Estimates for ideal, clean interfaces

[estimated r2SCAN+rVV10] Ni(100)/Sn(101) junction: interface separation energy = 3.2 J m⁻²
[estimated r2SCAN+rVV10] BaF₂(110)/Li₃NbO₄(110) junction: interface separation energy = 0.8 J m⁻²
[estimated r2SCAN+rVV10] Cr₂AlC(0001)/NbGe₂(101̄0) junction: interface separation energy = 3.9 J m⁻²
[estimated r2SCAN+rVV10] Fm-3m Yb(111) on Cmcm Pd3Te2(021): interface separation energy = 2.6 J m⁻²
[estimated r2SCAN+rVV10] Ti₃SiC₂(0001)/Hf₂Si(101) junction: interface separation energy = 3.7 J m⁻²
[estimated r2SCAN+rVV10] AuSn(101̄1)/NbAs₂(201̄) junction: interface separation energy = 1.6 J m⁻²
[estimated r2SCAN+rVV10] P63/mmc Cd(0001) on Fm-3m NaBr(110) (remark: this method failed a lab check: work of separation): interface separation energy = 0.3 J m⁻²
[estimated r2SCAN+rVV10] Y₅Ge₃(0001)/LuPd(111) junction: interface separation energy = 2.8 J m⁻²
[estimated r2SCAN+rVV10] Ni₂Ge(100)/TbAs(100) junction: interface separation energy = 1.7 J m⁻²
[estimated r2SCAN+rVV10] CoSn₂(110)/LuS(100) junction: interface separation energy = 1.5 J m⁻²
[estimated r2SCAN+rVV10] Sr₂ZnN₂(001)/SrMg₂N₂(101̄1) junction: interface separation energy = 0.9 J m⁻²
[estimated r2SCAN+rVV10] Fm-3m LaSb(100) on Fm-3m TaC(100): interface separation energy = 1.1 J m⁻²